Estimates, from a fitted model

# ML-estimated elastic constant C11 [GPa]; ML-estimated θ_D [kelvin]; ML-estimated heat of formation [eV/atom]; ML-estimated bulk modulus [GPa]
AgAl6Ca3NaO13, 140 493 -3.14 100
Ca4S3, 90 379 -2.07 54
Ir5Ge2, 390 264 -0.18 280
Cs3Bi2I6F3, 30 117 -1.53 15
Os0.6Ru0.4, 694 497 -0.03 380
ErO7Rb3Si2, 120 361 -3.00 70
CaTaF (P4/nmm), 160 293 -1.74 90
CoNi2Sc, 200 389 -0.37 140
O4Se (F-43m), 18 182 -0.14 9
Na3BiO3, 69 285 -1.56 37
InLaMgO4, 230 458 -2.90 140
CsCl-type CdEr, 90 213 -0.39 65
Fe5.83Ni1.17, 200 425 -0.01 150
Ru1.5Ni0.5, 440 501 0.03 280
CuPt4, 320 266 -0.04 250
Ta3Ge, 330 257 -0.24 200
FeZr, 250 391 -0.19 140
K9ScTe6, 28 159 -1.23 17
Ba3Ga2Si3O12, 160 432 -3.12 100
Ho0.3Tm0.7SF, 180 339 -3.23 110
C2CaMnO6, 190 510 -2.17 100
Dy2Ge5Re3, 240 305 -0.48 160
Zr0.9Ti0.1C0.94, 460 707 -1.05 220
TlBr0.35Cl0.65, 40 132 -1.00 23